ML-r2SCAN+rVV10 predicts that GaAg2GeSe4 (No. 31) has a modulus of elasticity in shear of 12.8 GPa.
ML-r2SCAN+rVV10 gives amorphous As–S (53 at.% As and 47 at.% S) (remark: a learned potential made the glass) a ΔE_form of -0.02 eV atom⁻¹.
ML-r2SCAN+U and HSE06 predicts that MnLa2SrO6 (No. 5) has an ε(0) of 22.6.
ML-r2SCAN meta-GGA predicts that amorphous Ge15Se33Te52 (remark: a learned potential made the glass) has a static relative permittivity ε_r of 19.5.
ML-r2SCAN meta-GGA predicts that Pt3ZnTiLa8S6O15 (No. 12) has a hole mass of 1.83 m_e.
ML-r2SCAN meta-GGA predicts that ScIrHf (No. 63) has a bulk modulus B_0 of 138 GPa.
ML-r2SCAN meta-GGA gives Mg2Sc2AlTl2Ga (P63/mcm) a bulk modulus B_0 of 63 GPa.
ML-HSE06+SOC gives In0.6875Ga0.3125P/AlAs0.375Sb0.625 on GaAs0.25Sb0.75(110) (remark: this method failed a lab check) a hole barrier from In0.6875Ga0.3125P into AlAs0.375Sb0.625 of -0.31 eV.
ML-HSE06 hybrid DFT gives ScBaCu3Se4 (No. 215) an estimated energy band gap of 2.43 eV.
ML-r2SCAN+rVV10 with HSE06 band edges predicts that Pm-3m ZrIr3(100) on C2/c CaAl4O7(100) (remark: this method failed a lab check) has an n-type Schottky barrier height of 1.56 eV.
ML-r2SCAN+rVV10 with HSE06 band edges gives the Ru(0001)–MgAl2O4(001) (spinel structure) interface an n-type Schottky barrier height of 3.33 eV.
ML-r2SCAN meta-GGA gives the Pd5As3 (041) surface (No. 55) a γ_surf of 0.70 J/m^2.
ML-r2SCAN+rVV10 with HSE06 band edges gives 1L HfSe2/Al(100) (remark: this method failed a lab check) an n-type Schottky barrier height of 0.26 eV.
ML-r2SCAN with HSE06 band edges predicts that TiC on N-terminated diamond(001) (remark: this method failed a lab check) has an n-type Schottky barrier height of 3.37 eV.
ML-r2SCAN meta-GGA gives Nb6P2N (No. 12) an estimated energy band gap of 0.00 eV.
ML-r2SCAN meta-GGA predicts that Pd3Ni2Nb (No. 123) has a modulus of elasticity in shear of 76 GPa.
ML-r2SCAN meta-GGA predicts that amorphous Si-Al-B-O-N (cation ratio Si:Al:B = 66:18:16, N/(N+O) = 0.6) (remark: a learned potential made the glass) has a static relative permittivity ε_r of 7.01.
ML-r2SCAN meta-GGA predicts that BaZrP2O8 (No. 12) (remark: without LO-TO splitting) has a highest-frequency Γ mode without LO–TO splitting of 1187 cm-1.
ML-r2SCAN meta-GGA gives the GaOF (110) surface (No. 216) an ionisation energy of 8.05 eV.
ML-r2SCAN+rVV10 with HSE06 band edges gives the AlB2(10-12) (P6/mmm)/Bi12GeO20(100) (I23) interface (remark: this method failed a lab check) an n-type Schottky barrier height of 0.67 eV.
ML-RPBE predicts that the Zn3SrO4 (010) surface (No. 31) has a RPBE-calculated nitrogen adsorption energy ΔE_N* of 2.69 eV.
ML-r2SCAN with HSE06 band edges predicts that an indium-on-cadmium substitution (InCd) in ordered Mg0.5Zn0.25Cd0.25S (No. 121) (growth conditions most conducive to defect formation) (remark: further charges may be stable) has a defect formation energy with E_F halfway between the VBM and CBM of -0.27 eV.
ML-r2SCAN meta-GGA predicts that SiO2/HfO2 (amorphous, oxide dipole layer with Th/Sn = 75/25) (remark: a learned potential made the glass; this method failed a lab check; the HfO2 is largely crystalline) has a threshold voltage shift ΔV_th of -0.326 V.
ML-r2SCAN+rVV10 predicts that ScSb3S6 (No. 160) has a bulk modulus B_0 of 37.4 GPa.